Learned estimates of DFT results (not first-principles results)

Q: What does ML-r2SCAN+rVV10 give for the Ru(0001)/Ti-terminated Ti₂AlN(0001) interface (remark: this method failed a lab check)?
A: The reversible work per unit area to separate the interface into two free surfaces is 6.09 J m-2.

Q: What does ML-r2SCAN+rVV10 give for NiAl(110) on LaInO3(100) (orthorhombic perovskite structure) (remark: this method failed a lab check)?
A: The reversible work per unit area to separate the interface into two free surfaces is 1.80 J m-2.

Task: estimate the ML-r2SCAN+rVV10 result for Ag(111) on Y2O3(110) (bixbyite structure) (remark: this method failed a lab check).
Answer: reversible work per unit area to separate the interface into two free surfaces 0.88 J m-2

Q: What does ML-r2SCAN+rVV10 give for the Nb(110)/Ta₂O₅(100) interface (remark: this method failed a lab check)?
A: The reversible work per unit area to separate the interface into two free surfaces is 2.40 J m-2.

Task: estimate the ML-r2SCAN+rVV10 result for the Rh(001)/Ta₂O₅(100) interface (remark: this method failed a lab check).
Answer: reversible work per unit area to separate the interface into two free surfaces 1.55 J m-2

Q: What does ML-r2SCAN+rVV10 give for the La(111)/Si₂N₂O(010) interface (remark: this method failed a lab check)?
A: The reversible work per unit area to separate the interface into two free surfaces is 2.84 J m-2.

Q: What does ML-r2SCAN+rVV10 give for the Cr(110)/NiSi₂(110) interface (remark: this method failed a lab check)?
A: The reversible work per unit area to separate the interface into two free surfaces is 3.90 J m-2.

Q: What does ML-r2SCAN+rVV10 give for the Ru(0001)/Mo₂C(110) interface (remark: this method failed a lab check)?
A: The reversible work per unit area to separate the interface into two free surfaces is 4.70 J m-2.

Q: What does ML-r2SCAN+rVV10 give for the Rh(001)/baddeleyite-type ZrO₂(1̄11) interface (remark: this method failed a lab check)?
A: The reversible work per unit area to separate the interface into two free surfaces is 1.65 J m-2.

Q: What does ML-r2SCAN+rVV10 give for the Ir(111)/MoB(112) interface (remark: this method failed a lab check)?
A: The reversible work per unit area to separate the interface into two free surfaces is 4.84 J m-2.

Q: What does ML-r2SCAN+rVV10 give for V(110) on SrF2(111) (fluorite structure) (remark: this method failed a lab check)?
A: The reversible work per unit area to separate the interface into two free surfaces is 0.66 J m-2.

Q: What does ML-r2SCAN+rVV10 give for Al(111) on Sn-ended CaSnO3(010) (orthorhombic perovskite structure) (remark: this method failed a lab check)?
A: The reversible work per unit area to separate the interface into two free surfaces is 2.20 J m-2.